Machine-learning estimates (not simulated directly):

MnWN2 [Pbcm], at 300 K
functional: ML-r²SCAN+rVV10
four-phonon scattering as a percentage of all scattering of heat-carrying phonons: 7.8

La6SeS5 [C2/m]
functional: ML-r²SCAN
g(EF): 0.552 per eV per atom

Y3Al2As4Ru6W3 [P63mc]
functional: ML-r²SCAN
ε1 at 633 nm: 11.5

KAg3Ge2O6 [C2/m]
functional: ML-r²SCAN
cohesive energy: 4.06 eV/atom

Y2Al3Pd [R-3m]
functional: ML-r²SCAN
interband imaginary permittivity ε″ at 1 eV: 33.3

Mg2RuSc3 [P63/mmc]
functional: ML-r²SCAN
interband imaginary permittivity ε″ at 1.5 eV: 22.1

Mg2Al2Te4S [P-3m1], at a temperature of 300 K
functional: ML-r²SCAN+rVV10
median heat-carrier lifetime: 10.0 ps

Hf-Ge-Mg-Zr-O glass (cation ratio Hf:Ge:Mg:Zr = 48:20:20:12)
functional: ML-r²SCAN with HSE06's shift
remark: a learned potential made the glass; this method failed a lab check
index of refraction at 633 nm: 1.977